Machine-learning estimates, not calculations

| Formula | Space group | Case | Theory | Remark | Result |
|---|---|---|---|---|---|
| 4H-SiC | - | titanium-on-silicon substitution paired with a nickel-on-carbon substitution (Ti$_{Si}$–Ni$_{C}$) | ML-hybrid DFT (HSE06) | - | binding energy (positive if they attract) (Ni_C(-1) + Ti_Si(0) → Ni_C–Ti_Si(-1)) 0.85 eV |
| o-HfO$_{2}$ | Pca2$_{1}$, #29 | tin-on-hafnium substitution paired with a nickel-on-hafnium substitution (Sn$_{Hf}$–Ni$_{Hf}$) | ML-estimated hybrid DFT (HSE06) | shallow levels aren't counted | transition level above valence band (-2/-4) 4.85 eV |